Surrogate-model predictions

periclase (magnesium oxide), In-P pair (In_Mg–P_Mg)
functional: ML-estimated hybrid DFT (HSE06)
binding energy (positive if they attract) (In_Mg(+1) + P_Mg(+1) → In_Mg–P_Mg(+2)): -0.14 eV

hexagonal gallium nitride, vacancy-Na pair (V_N–Na_i)
functional: ML-predicted hybrid DFT (HSE06)
binding energy (positive if they attract) (between neutral defects): 1.23 eV

diamond (carbon), Be-Na pair (Be_C–Na_i)
functional: estimated hybrid DFT (HSE06)
binding energy (positive if they attract) (Be_C(-2) + Na_i(+1) → Be_C–Na_i(-1)): 3.11 eV

wurtzite zinc oxide, Mg-Ti pair (Mg_Zn–Ti_Zn)
functional: ML-estimated hybrid DFT (HSE06)
remark: shallow levels aren't counted
transition level below conduction band (+2/+1): 0.22 eV